Output of a DFT surrogate for materials that may not exist (not calculations).

ML-r2SCAN+rVV10 run on monoclinic Y6AsTe5 [#12] finished: formation energy from the elements = -1.64 eV atom⁻¹
ML-r2SCAN+rVV10 run on monoclinic Al2TiTe5 [#11] finished: formation energy from the elements = -0.58 eV atom⁻¹
ML-DFT-r2SCAN run on Ba2PtCu3 [Fmmm] finished: formation energy from the elements = -0.26 eV atom⁻¹
ML-r2SCANh run on trigonal Sr3ZnNb2O9 [#164] finished: formation energy from the elements = -3.03 eV atom⁻¹